Estimated by a model fitted to DFT

Formula & Theory & Remark & Ideal work of separation [J/m2] \\
\hline
NbB$_{2}$(10$\bar{1}$1) (P6/mmm) on YCu$_{5}$(10$\bar{1}$0) (P6/mmm) & ML-predicted r²SCAN+rVV10 & - & 2.8 \\
SiO$_{2}$(10$\bar{1}$0) (P3$_{2}$21) on AgBr(100) (Fm$\bar{3}$m) & ML-predicted r²SCAN+rVV10 & - & 1.1 \\
W$_{5}$Si$_{3}$(101) (I4/mcm) on Pd$_{2}$Si(11$\bar{2}$1) (P$\bar{6}$2m) & ML-predicted r²SCAN+rVV10 & - & 3.8 \\
WB(001) (I4$_{1}$/amd) on SiO$_{2}$(110) (I$\bar{4}$2d) & ML-predicted r²SCAN+rVV10 & this method failed a lab check: work of separation & 1.6 \\
La$_{4}$Ti$_{3}$O$_{12}$(10$\bar{1}$4) (R$\bar{3}$) on PdS$_{2}$(001) (Pbca) & ML-predicted r²SCAN+rVV10 & - & 0.5 \\
TiSi-terminated Ti$_{5}$Si$_{3}$(0001) (Mn5Si3 structure) covered by Rh(001) & ML-predicted r²SCAN+rVV10 & this method has passed no lab check, and failed one on pairs that react & 5.3 \\
Si-terminated Mo$_{3}$Si(110) (A15 structure) covered by Ag(111) & ML-predicted r²SCAN+rVV10 & this method has passed no lab check, and failed one on pairs that react & 2.3 \\
Na$_{3}$OCl(100) (Pm$\bar{3}$m) on Cu$_{2}$CdGeTe$_{4}$(001) (I$\bar{4}$2m) & ML-predicted r²SCAN+rVV10 & - & 0.9 \\